Crystal  Symmetry  Functional  Lead of parallel spins over the best other order [meV per magnetic atom]
AlRe7B16  P-6m2  ML-r2SCAN  -2
Mo5Na2Rb3O10  R-3m  ML-r2SCAN+U  -105
Mn2MgAs2  Pmm2  ML-r2SCAN+rVV10  -362
GdCN2Cl  P21/m  ML-r2SCAN  -3